According to ML-r²SCAN with HSE06 band edges, a Zn-on-Sb antisite defect (Zn(Sb)) in chalcopyrite ZnSiSb2 (remark: further charges may be stable) has a trap level Et − Ev (0/-) of 0.23 eV.

According to ML-r²SCAN, Al11GaCu8Ni2Au3 (Amm2, #38) has a plasma frequency of 5.41 eV.

According to ML-r²SCAN, VCo2Bi (I4/mmm) has an estimated band gap of 0.00 eV.

At the ML-r²SCAN+U+rVV10 level, Cs2CdCrCl6 (I4/mmm, #139) shows an effective mass of a hole (m*h) of 1.32 m₀.

According to ML-r²SCAN with HSE06 band edges, the Ni4B3–GaAs(110) interface (remark: this method failed a lab check) has a barrier height ΦBn of 0.53 eV.

At the ML model of a learned potential level, amorphous AsSbSe (atomic ratio As:Sb:Se = 15:14:71) shows a mass density of 4.62 g/cc.

At the ML-r²SCAN level, Nb2Mo2O11 (P21212, #18) shows an effective mass of a hole (m*h) of 4.4 m₀.

At the ML-r²SCAN level, the (010) surface of RbCu2Te3 (Cmcm) shows a WF of 3.57 eV.

According to ML-PBEsol, ScAs (Fm-3m) has an intrinsic resistivity at 300 K of 16.5 μΩ-cm.

According to ML-r²SCAN with HSE06 band edges, B vacancy in Mg2BN2F (Pnma) (remark: further charges may be stable) has a trap level Et − Ev (+/0) of 2.69 eV.

According to ML-r²SCAN, KLi5F6 (C2/m, #12) has a formation energy from the elements of -3.09 eV/atom.

At the ML-r²SCAN level, a neutral Ru vacancy (V(Ru)) in RuSi2 (P4/mmm, #123) (Ru-rich) shows an E_f of 3.10 eV.

According to ML-r²SCAN, Ba10Mn2Re3C10 (Pnma, #62) has an intrinsic resistivity at 300 K of 178 μΩ-cm.

According to ML-r²SCAN, La9CoSn3Ir (P-1) has an estimated band gap of 0.00 eV.

According to ML-r²SCAN, Ca as a dilute alloying solute in ruthenium metal (I-43m, #217) has an enthalpy of dissolution of the solute from its elemental form of 2.57 eV.

At the ML-r²SCAN with hybrid band edges level, the interface between Ti0.7Sc0.3O1.85 and 4H-SiC (remark: a learned potential made the glass; this method failed a lab check) shows a conduction band discontinuity (insulator relative to the semiconductor) of -0.32 eV.